Crystal & Space group & Functional & Static k value \\
\hline
LaSbPWO8F & Pnma & ML-DFT (r2SCAN) & 15.9 \\
MgNiO7P2 & C2, monoclinic & ML-r2SCAN+U, with HSE06's ε∞ & 8.4 \\
C8H5KO4 & Pca2_1, orthorhombic & ML-r2SCAN+rVV10 & 4.15 \\
TiTlTeO6 & C2/c & ML-r2SCANh & 18.3 \\
BiNSr3 & P6_3/mmc, hexagonal & ML-r2SCAN and r2SCAN+rVV10 & 23.8 \\
Ba3LaMnO6 & R-3c, rhombohedral & ML-DFT (r2SCAN) & 20.2 \\
LaO(O2) & C2/m & ML-r2SCAN+rVV10 & 17.6 \\
BiO3Sb & P2_1/c, monoclinic & ML-hybrid DFT (HSE06) & 19.5 \\
C6Li8MnO4S2 & P2_12_12_1, orthorhombic & ML-r2SCAN+rVV10 and HSE06 & 6.39 \\
O8Tc2Zn & P-3, trigonal & ML-DFT (r2SCAN) & 5.94 \\
Bi3FeO6 & R-3, rhombohedral & ML-DFT (r2SCAN) & 37.6 \\
GeNa2O3 & P1, triclinic & ML-DFT (r2SCAN) & 5.94 \\